According to ML-HSE, a missing fluorine atom (VF) in C₆H₄P₄N₂F₈ (No. 2) (remark: further charges may be stable) has a transition level above valence band (+1/0) of 1.45 eV. According to ML-HSE, the (001) surface of Ga2O(BaN2) (Pccn) (from the bulk band edges) has an ionization potential of 4.23 eV. At the ML-r2SCAN+rVV10 with HSE06 band edges level, 1L-h-BN supported on HfSiS (remark: this method failed a lab check) shows an electron barrier of 3.63 eV. According to ML-r2SCAN and r2SCAN+rVV10, TlInSe2 (Cm) has a static dielectric constant of 23.3.